Machine-learning estimates, not calculations

compound; method; remark; work of separation [J/m²]
film of cubic BaNbO3(110) on hexagonal ZnO(11-20); ML-predicted r2SCAN+rVV10; this method failed a lab check: work of separation; 1.53
film of cubic LaSb(100) on scheelite CaWO4(101); ML-predicted r2SCAN+rVV10; this method failed a lab check: work of separation; 0.75
I41md NbP(101) on I4/m CsAgO(101); ML-predicted r2SCAN+rVV10; this method failed a lab check: work of separation; 1.38
film of cubic CoSi(111) on CsCl-type HoHg(111); ML-predicted r2SCAN+rVV10; -; 3.28